Values estimated by a neural network for known or invented materials (not first-principles results)

According to ML-hybrid DFT (HSE06), an Al-on-Mg substitution (Al_Mg) in orthorhombic MgHg2Se3 (Imm2) (remark: further charges may be stable) has a (0/1+) charge transition level above the VBM of 0.97 eV. At the ML-r2SCAN with HSE06 band edges level, a P-on-N substitution (P_N) in tetragonal sodium cyanamide (I4/mmm) (remark: further charges may be stable) shows a (0/1+) charge transition level above the VBM of 0.64 eV. According to ML-r2SCAN with HSE06 band edges, Os vacancy in OsBiSe (P21/c) (remark: further charges may be stable) has a (0/1+) charge transition level above the VBM of 0.48 eV. According to ML-DD-RSH-CAM, a S-on-P substitution (S_P) in rhombohedral Cu4SnP10 (R3m) (remark: further charges may be stable) has a (0/1+) charge transition level above the VBM of 1.00 eV.